Estimates from a network trained on simulations for materials that may not exist (not simulated directly).

At the ML-r²SCAN level, K3ZnH5 (I4/mcm) (remark: without LO-TO splitting) shows a maximum zone-center phonon frequency (no LO-TO splitting) of 1593 1/cm.
According to ML-r²SCAN+U, monoclinic BaCu₃V₂O₈(OH)₂ (P2₁/c) has an average electron effective mass of 15 mₑ.
According to ML-r²SCAN, molybdenum containing dissolved sodium at 650 kelvin has a grain boundary segregation free energy of -1.1 eV.
At the ML-r²SCAN+D4 level, a (331)-oriented surface of cubic Rb₂ThTeO₆ (Fm3̄m) shows a valence band maximum below the vacuum level of 4.6 eV.
At the ML-r²SCAN level, KAg5F6 (C2/m) shows a static εr of 10.
According to ML-r²SCAN, the (0001) surface of Lu2O2S (P-3m1) (from the bulk band edges) has a valence band maximum below the vacuum level of 5.6 eV.
At the ML-r²SCAN level, tetragonal Y₁₀Zr₅Zn₈Ga₄Au₁₂ (P4/mmm) shows a formation energy of -0.7 eV per atom.
According to ML-r²SCAN, Mg6ZnCu2IrC2 (Pmm2) has an estimated Eg of 0.0 eV.
At the ML-r²SCAN level, monoclinic Sc₂Os₂Bi (C2/c) shows a bare plasma frequency ωpl of 1.7 eV.
According to ML-r²SCAN+U+rVV10, monoclinic TlAlCr₂O₈ (C2/m) has a shear modulus of 29 GPa.
According to ML-HSE06+SOC, the In₀.₁₈₇₅Al₀.₈₁₂₅As₀.₅₆₂₅P₀.₄₃₇₅/Al₀.₁₂₅Ga₀.₈₇₅As interface grown on GaAs(110) (remark: this method failed a lab check) has an Ev(first layer) - Ev(second layer) of -0.6 eV.
At the ML-r²SCAN with HSE06's shift level, amorphous germanium-arsenic-antimony-tellurium (29 at.% Ge, 14 at.% As, 14 at.% Sb and 43 at.% Te) (remark: a learned potential made the glass; this method failed a lab check) shows an estimated Tauc gap energy ET of 0.5 eV.
According to ML-r²SCAN+rVV10, Immm V3B4(001) on P21/c As2S3(010) (remark: this method failed a lab check) has a work of separation W_sep of 3.1 J m⁻².
At the ML-r²SCAN level, amorphous Hf48Lu34Al18 oxide (remark: a learned potential made the glass) shows a zero-frequency dielectric constant of 16.
At the ML-r²SCAN+U+rVV10 level, ThSiF8 (Pmna) shows an estimated Eg of 6.8 eV.
At the ML-r²SCAN+rVV10 level, P6₃/m Si₃N₄(101̄0) grown on C2/m Ga₂O₃(100) (remark: this method failed a lab check) shows a work of separation W_sep of 1.8 J m⁻².
At the ML-r²SCAN level, Sr5Ga6O14 (Cmc21) shows an estimated Eg of 3.6 eV.
At the ML-r²SCAN+rVV10 with HSE06 band edges level, the single-layer MoSi₂N₄/1T-TaS₂ interface (remark: this method failed a lab check) shows a φBn of 1.6 eV.
At the ML-HSE level, monoclinic CsLiCaZnF₆ (P2₁/c) shows an estimated Eg of 7.6 eV.
According to ML-HSE, monoclinic C₇H₄PbN₄O₃ (P2₁/c) has an estimated Eg of 3.6 eV.
According to ML-r²SCAN and HSE06, tetragonal Sr₂Mn₂OS₂F₂ (I4/mmm) has a static εr of 21.
At the ML-r²SCAN, quasi-harmonic to first order level, Al3Fe6Tc2Ru (Fm-3m) shows a mean linear thermal expansion coefficient at room temperature from r2SCAN of 9 ppm/°C.
According to ML-r²SCAN, orthorhombic Sc₂AgSi₉ (Imm2) has an estimated Eg of 0.0 eV.
At the ML-RPBE level, a (100)-oriented surface of cubic PdSbS (P2₁3) shows an Ead of C using RPBE of 4.3 eV.
According to ML-r²SCAN with hybrid band edges, AlGaAs₂ covered by a-Ga₀.₇Al₀.₃O₀.₉₁N₀.₃₉ (remark: a learned potential made the glass; this method failed a lab check) has an Ec(insulator) - Ec(semiconductor) of -0.4 eV.
According to ML-r²SCAN, orthorhombic HfZn₅ (Cmmm) has a bare plasma frequency ωpl of 5.5 eV.
According to ML-r²SCAN, a (112̄2)-oriented surface of hexagonal CeAl₂ (P6/mmm) has a WF of 3.5 eV.
According to ML-r²SCAN+rVV10, monoclinic C₁₆H₁₆N₂ (Cc) has a hole effective mass mh* of 7 mₑ.
At the ML-HSE06 on a learned potential's paths level, Pb vacancy diffusion in monoclinic Pb₂Ge₃O₈ (C2/m) (ion charge: 2, path: the easiest) shows an activation energy for migration of 1.0 eV.
According to ML-r²SCAN+rVV10, amorphous Ga63Mg21La16 oxide (remark: a learned potential made the glass) has a Young's modulus of elasticity of 103 GPa.
At the ML-r²SCAN+U+rVV10 level, triclinic Cs₄Li₂MnBeBr₁₂ (P1̄) shows a hole effective mass mh* of 2.7 mₑ.
At the ML-r²SCAN level, tetragonal Au₄Ge₂PSb (I4/mmm) shows a bare plasma frequency ωpl of 7.8 eV.